Machine-learning estimates, not calculations

When the complex formed by Hf-site Cu and Hf-site Ti in monoclinic hafnium dioxide is calculated with surrogate HSE06, the association energy (> 0 is attractive) for neutral pair from neutral constituents is 0.31 eV.
When a vacancy of Ga next to interstitial K in wurtzite GaN (space group P63mc) is calculated with ML-estimated HSE06 (remark: shallow levels aren't counted), the double acceptor level (2-/-) above Ev is 1.63 eV.
When vacancy-assisted diffusion of substitutional Mn on C sites in 3C-carborundum (charge state +1) is calculated with surrogate r2SCAN, the migration barrier is 5.62 eV.
When B on Al's site next to interstitial H in α-Al2O3 (space group R-3c) is calculated with ML-predicted HSE06 (remark: shallow levels aren't counted), the transition level (-/+) below Ec is 2.87 eV.